Machine-learning estimates for materials that may not exist (not first-principles results).

At the ML-r2SCAN+rVV10 level, a cubic VIr3(111)/cubic RbAu(110) junction (remark: this method failed a lab check) shows a W_sep of 1.7 J m⁻².

According to ML-HSE, the (010) surface of Sc2S2Se (space group Cc, #9) (from the bulk band edges) has an IP of 6.0 eV.

According to ML-r²SCAN, the (10-10) surface of Ni3Sn (space group P6_3/mmc, #194) has a WF of 4.5 eV.

At the ML-GGA-PBEsol level, LiMg6Ta3MnNb (space group P4/nmm, #129) shows a K0 of 66 GPa.

At the ML-r2SCAN+rVV10 level, K3OCl (space group P2_1/c, #14) shows an electron effective mass of 0.5 m0.

At the ML-r2SCAN+rVV10 with HSE06 band edges level, I4/mmm Ba2HfS4(001) on I-42d CuGaS2(101) shows a valence band offset (film relative to the substrate) of -0.6 eV.

According to ML-r²SCAN, Nb and Dy on each other's sites in DyNbO4 (space group I41/a) (charge: 0) has an antisite pair formation energy (nearby sites) of 2.8 eV.

According to ML-r2SCAN+rVV10, the NbC(100)/single-layer InSe junction has an unrelaxed W_sep of 0.5 J m⁻².

According to ML-r2SCAN+rVV10, melt-quenched amorphous Sn0.67Ta0.25Al0.08O2.08 (remark: a learned potential made the glass) has a ρ of 6.8 g/cm3.

At the ML-r²SCAN level, CdIrF6 (space group R-3, #148) shows an effective mass (holes) of 11 m0.

According to ML-r2SCAN+rVV10, the rock salt-structured VN(001)–AgMg(110) interface (remark: this method failed a lab check) has a W_sep of 1.4 J m⁻².

At the ML-r2SCAN+rVV10 with HSE06 band edges level, Rh(111) on KTaO3(110) (cubic perovskite structure) shows an n-type Schottky barrier height of 0.1 eV.

At the ML-r²SCAN level, the (11-1) surface of Pd5Si (space group C2/m, #12) shows a specific surface energy of 1.5 J m⁻².

According to ML-r²SCAN, Y2Te2S (space group P-1, #2) has a static dielectric constant κ of 16.

At the ML-r2SCAN+rVV10 level, the Nb(110)/single-layer ZrSe2 junction shows an unrelaxed W_sep of 2.2 J m⁻².

According to ML-HSE, Al on S's site in AgAlS2 (space group Pna21) (remark: further charges may be stable) has an ε(+/0) − Ev of 1.8 eV.

At the ML-r2SCAN with HSE06 band edges level, a V_Zn center in zinc diarsenide (space group P2_1/c, #14) (remark: further charges may be stable) shows an ε(0/−) − Ev of 0.1 eV.

According to ML-r2SCAN+rVV10, Bi2Se2BrCl (space group Pmm2) has an effective mass (holes) of 0.6 m0.

According to ML-r2SCAN, quasi-harmonic to first order, GeSi31O64 (space group C2) has a r2SCAN-calculated average linear thermal expansivity at room temperature of 4 10⁻⁶/K.

According to ML-r2SCAN+rVV10, GeSeS glass (atomic ratio Ge:Se:S = 33:52:15) (remark: a learned potential made the glass) has a Young modulus of 17 GPa.

At the ML-r²SCAN level, Hf2Ga3 on an InAs(100) substrate shows an interface energy E_int of 0.5 J m⁻².

At the ML-r2SCAN+D3 level, melt-quenched amorphous Se0.76Ga0.09Ge0.08Sb0.07 (remark: a learned potential made the glass) shows a predicted band gap excluding tail states of 1.4 eV.

According to ML-r2SCAN+rVV10 with HSE06 band edges, the orthorhombic perovskite-structured CaTiO3(001)–Al(111) interface has an n-type Schottky barrier height of 0.0 eV.

According to ML-r²SCAN, Ta8TiNb5V5Ru (space group P4mm) has a plasma frequency of 4.6 eV.